Read every value below as a machine-learned estimate of what the stated method would give, not as a calculation or measurement. Some random noise has been added.

The ML-estimated HSE06 data give the attachment energy (one extra neutral interstitial joining a neutral cluster, positive if bound) for vanadium at an interstitial site held at a cluster of one B substituted next to a vacancy in diamond-cubic Ge (Fd-3m) as 4.48 eV.
Next is the vacancy-dopant cluster Ge3MgV in diamond cubic Si (Fd-3m) (remark: all defects neutral), where ML-estimated HSE06 puts the overall binding energy at 3.6 eV.
This section concerns one gold atom in an interstitial position bound to a single Sn4V defect in α-Ge (remark: all defects neutral), whose stepwise interstitial binding energy in ML-estimated HSE06 is about 2.93 eV.
Applied to the cobalt interstitial held at a vacancy whose nearest neighbours include one Al in germanium (Ge), ML-estimated HSE06 gives the trap binding energy (last interstitial only, all species neutral, positive if trapped) as 3.2 eV.
This section concerns tungsten at an interstitial site bound to the Al2V complex in diamond cubic Si (Fd-3m) (remark: all defects neutral), whose interstitial trapping energy in ML-estimated HSE06 is 3.1 eV.
When a Co<sub>Si</sub>-Cu<sub>i</sub> pair in zinc-blende Si<sub>0.5</sub>Ge<sub>0.5</sub> (an ordered alloy) is treated with ML-estimated HSE06, the association energy (> 0 is attractive) for neutral defects is 1.85 eV.
In ML-estimated HSE06, the total binding energy (energy released on assembling the neutral cluster from isolated neutral defects) associated with a monovacancy with one Be and two B substituted in its first shell in diamond cubic Si (Fd-3m) is 2.7 eV.
Next is the dopant-decorated vacancy CGa2V in diamond-cubic Ge (#227), where ML-estimated HSE06 puts the total binding energy (fully separated minus clustered, neutral charge states throughout) at about 1.0 eV.
In the ML-estimated HSE06 description of a H interstitial adjacent to substitutional Mg (H_i–Mg_Ge) in Ge (germanium), the E_bind (neutral pair from neutral constituents, > 0 is attractive) is 2.0 eV.
If ML-estimated HSE06 is used for a complex of a Zn-on-Si substitution and a C-on-Si substitution in zinc-blende SiGe (an ordered alloy), the resulting pair binding energy (positive = bound) for neutral pair from neutral constituents is about 0.56 eV.
For F on Ge's site next to interstitial Cu in diamond-cubic Ge (Fd-3m), the binding energy (positive if they attract) (between neutral defects) at the ML-estimated HSE06 level of theory is about 2.06 eV.
With ML-estimated HSE06, the binding energy of the complex for neutral pair from neutral constituents (positive if bound) for the V_Ge–Sc_Ge center in zinc-blende Si0.5Ge0.5 (F-43m, long-range-ordered alloy) is 2.8 eV.
Evaluating the trapping energy (energy released when the neutral cluster binds one more neutral interstitial) for a single zirconium interstitial bound to a vacancy whose nearest neighbours include two Ga in elemental silicon with ML-estimated HSE06 gives 2.40 eV.
